Machine-learning estimates, not calculations

film of Mg(0001) on LaPO$_4$(010) by ML-r²SCAN+rVV10 (remark: this method failed a lab check: a work of adhesion's change between two substrates) -> W$_{sep}$ 0.5 J m⁻²
LaSn$_3$(100) grown on trigonal SiO$_2$(10$\bar{1}$1) by ML-r²SCAN+rVV10 (remark: this method failed a lab check: work of separation) -> W$_{sep}$ 2.2 J m⁻²
MoSi$_2$(110) grown on CdTe(111)B by ML-r²SCAN+rVV10 (remark: this method failed a lab check: work of separation) -> W$_{sep}$ 1.4 J m⁻²
MgCu$_2$(110) grown on hexagonal Co(0001) by ML-r²SCAN+rVV10 -> W$_{sep}$ 3 J m⁻²
ZrTe$_3$(10$\bar{1}$) grown on K$_3$Sb(10$\bar{1}$0) by ML-r²SCAN+rVV10 (remark: this method failed a lab check: work of separation) -> W$_{sep}$ 0.6 J m⁻²
Al3Sc(111) on ZnTiO3(0001) (ilmenite structure) by ML-r²SCAN+rVV10 (remark: this method failed a lab check: a work of adhesion's change between two substrates) -> W$_{sep}$ 1.3 J m⁻²
P63/mmc C(0001) on Pnma BiF3(100) by ML-r²SCAN+rVV10 (remark: this method failed a lab check: work of separation) -> W$_{sep}$ 0.3 J m⁻²
Pm-3m BaSnO3(110) on P4/nmm BiOI(001) by ML-r²SCAN+rVV10 -> W$_{sep}$ 0.3 J m⁻²